Task: estimate the ML-r²SCAN result for a-Si-Y-Mg-O-N (cation ratio Si:Y:Mg = 51:31:18, N/(N+O) = 0.36) (remark: a learned potential made the glass).
Answer: predicted band gap E_g including band-tail states 3.43 eV

Q: What does ML-HSE give for a-SiScTaOx (Si:Sc:Ta = 85:10:5) (remark: a learned potential made the glass)?
A: The predicted band gap E_g including band-tail states is 5.77 eV.

Q: What does ML-HSE give for a-As–Te (36 at.% As and 64 at.% Te) (remark: a learned potential made the glass)?
A: The predicted electronic gap not counting tail states is 1.27 eV.

Q: What does ML-r2SCAN+D3 give for amorphous Sb18Si25Se41S16 (remark: a learned potential made the glass)?
A: The predicted electronic gap not counting tail states is 1.93 eV.

Q: What does ML-HSE give for a-SrSiMgLaOx (Sr:Si:Mg:La = 42:35:17:6) (remark: a learned potential made the glass)?
A: The predicted band gap E_g including band-tail states is 5.17 eV.

Task: estimate the ML-HSE result for a-As–Sb–Te–Se (39 at.% As, 31 at.% Sb, 11 at.% Te and 19 at.% Se) (remark: a learned potential made the glass).
Answer: predicted electronic gap not counting tail states 1.42 eV

Q: What does ML-r²SCAN give for amorphous Ge84Mg16 oxynitride with 32% N (remark: a learned potential made the glass)?
A: The predicted band gap E_g including band-tail states is 2.64 eV.

Task: estimate the ML-HSE result for amorphous As75Ta25 oxide (remark: a learned potential made the glass).
Answer: predicted band gap E_g including band-tail states 4.47 eV

Q: What does ML-HSE give for a-SiLaMgOx (Si:La:Mg = 57:39:4) (remark: a learned potential made the glass)?
A: The predicted band gap E_g including band-tail states is 5.77 eV.

Q: What does ML-HSE give for amorphous Al46As27Ta27 oxide (remark: a learned potential made the glass)?
A: The predicted band gap E_g including band-tail states is 4.85 eV.

Q: What does ML-r²SCAN give for a-Si-Al-La-O-N (cation ratio Si:Al:La = 50:26:24, N/(N+O) = 0.21) (remark: a learned potential made the glass)?
A: The predicted band gap E_g including band-tail states is 3.40 eV.

Q: What does ML-r²SCAN give for a-Ga-Sr-Ta-O-N (cation ratio Ga:Sr:Ta = 74:16:10, N/(N+O) = 0.35) (remark: a learned potential made the glass)?
A: The predicted band gap E_g including band-tail states is 2.61 eV.

Q: What does ML-r²SCAN give for a-Ga-La-Mg-O-N (cation ratio Ga:La:Mg = 51:40:9, N/(N+O) = 0.31) (remark: a learned potential made the glass)?
A: The predicted band gap E_g including band-tail states is 2.63 eV.

Q: What does ML-HSE give for a-SiMgOx (Si:Mg = 56:44) (remark: a learned potential made the glass)?
A: The predicted band gap E_g including band-tail states is 5.43 eV.

Q: What does ML-r²SCAN give for amorphous Si56La39Mg5 oxide (remark: a learned potential made the glass)?
A: The predicted band gap E_g including band-tail states is 4.55 eV.

Task: estimate the ML-r²SCAN result for a-Si-Al-O-N (cation ratio Si:Al = 69:31, N/(N+O) = 0.13) (remark: a learned potential made the glass).
Answer: predicted band gap E_g including band-tail states 4.04 eV

Q: What does ML-HSE give for a-SrSiLaOx (Sr:Si:La = 49:37:14) (remark: a learned potential made the glass)?
A: The predicted band gap E_g including band-tail states is 5.15 eV.

Q: What does ML-HSE give for a-Ge–Te–Se (12 at.% Ge, 64 at.% Te and 24 at.% Se) (remark: a learned potential made the glass)?
A: The predicted electronic gap not counting tail states is 1.39 eV.

Task: estimate the ML-r²SCAN result for a-Si-Al-Ta-O-N (cation ratio Si:Al:Ta = 67:19:14, N/(N+O) = 0.2) (remark: a learned potential made the glass).
Answer: predicted band gap E_g including band-tail states 2.85 eV

Task: estimate the ML-r²SCAN result for a-TaSiMgTiOx (Ta:Si:Mg:Ti = 45:45:8:2) (remark: a learned potential made the glass).
Answer: predicted band gap E_g including band-tail states 3.73 eV

Task: estimate the ML-r2SCAN+D3 result for amorphous Sb20Si19Ge15Te28Se18 (remark: a learned potential made the glass).
Answer: predicted electronic gap not counting tail states 1.21 eV

Task: estimate the ML-r2SCAN+D3 result for a-Ga–Sb–Se (76 at.% Ga, 16 at.% Sb and 8 at.% Se) (remark: a learned potential made the glass).
Answer: predicted electronic gap not counting tail states 1.45 eV

Task: estimate the ML-r²SCAN result for a-Si-Mg-Ti-O-N (cation ratio Si:Mg:Ti = 67:30:3, N/(N+O) = 0.06) (remark: a learned potential made the glass).
Answer: predicted band gap E_g including band-tail states 3.10 eV

Task: estimate the ML-r2SCAN+D3 result for a-Si–Sb (57 at.% Si and 43 at.% Sb) (remark: a learned potential made the glass).
Answer: predicted electronic gap not counting tail states 1.32 eV

Q: What does ML-HSE give for amorphous Ge49Y28Al23 oxynitride with 6% N (remark: a learned potential made the glass)?
A: The predicted band gap E_g including band-tail states is 4.47 eV.

Task: estimate the ML-HSE result for a-Si-Y-Ta-O-N (cation ratio Si:Y:Ta = 54:28:18, N/(N+O) = 0.4) (remark: a learned potential made the glass).
Answer: predicted band gap E_g including band-tail states 3.73 eV

Task: estimate the ML-r²SCAN result for a-Si-Mg-O-N (cation ratio Si:Mg = 51:49, N/(N+O) = 0.35) (remark: a learned potential made the glass).
Answer: predicted band gap E_g including band-tail states 3.19 eV

Q: What does ML-HSE give for a-Si-Sr-Ti-O-N (cation ratio Si:Sr:Ti = 84:12:4, N/(N+O) = 0.07) (remark: a learned potential made the glass)?
A: The predicted band gap E_g including band-tail states is 4.12 eV.

Q: What does ML-r2SCAN+D3 give for a-Ga–As–Te–Se (36 at.% Ga, 30 at.% As, 22 at.% Te and 12 at.% Se) (remark: a learned potential made the glass)?
A: The predicted electronic gap not counting tail states is 1.52 eV.

Task: estimate the ML-HSE result for a-AlScSiTiOx (Al:Sc:Si:Ti = 48:41:6:5) (remark: a learned potential made the glass).
Answer: predicted band gap E_g including band-tail states 4.81 eV

Task: estimate the ML-r²SCAN result for a-Si-Al-Y-O-N (cation ratio Si:Al:Y = 49:34:17, N/(N+O) = 0.21) (remark: a learned potential made the glass).
Answer: predicted band gap E_g including band-tail states 3.68 eV

Task: estimate the ML-HSE result for a-LaSrSiOx (La:Sr:Si = 59:26:15) (remark: a learned potential made the glass).
Answer: predicted band gap E_g including band-tail states 4.76 eV